Properties predicted by machine learning for known or invented materials (not simulated directly):

With ML-r2SCAN, we obtain for Pt8Cu8CoZn8Mn7 [Cm, no. 8] a mean interband ε2 from 800 to 2500 nm of 42.0.

Calculations on CsBiS2O8 [P-3, no. 147] with ML-r²SCAN + spin-orbit coupling yield a valence spin splitting coefficient α of 0.0000 eV Å.

Calculations on BaCrAsO6 [P312] with ML-r²SCAN+U yield a Debye temperature of the mean phonon frequency of 744 K.

Calculations on SrY2Mg3Sn6Ir3 [P4/nmm] with ML-r2SCAN (remark: probably metallic, and in good metals electrons carry most of the heat) yield a minimum lattice thermal conductivity of 0.578 W/(m K).